Estimates for ideal, clean interfaces

1. P63/mmc Pt2Si3(0001)/Pnma Pt3Ge2(101) junction: estimated r2SCAN+rVV10 work of separation 2.19 J/m²